1. orthorhombic Rb5BiO4F2 (Amm2, no. 38): ML-r2SCAN+rVV10 hole mass 8 m_e
2. CoGa3/ZnS (001) Schottky junction: ML-r2SCAN interface energy 0.8 J/m²